ML-r2SCAN, from the Fermi surface predicts that HfNbBi2 [Amm2] has an average Drude plasma frequency of 2.38 eV.
ML-r2SCAN+rVV10 gives a (100) slab of CsSi3P2 [Cmc21] an IP of 1.99 eV.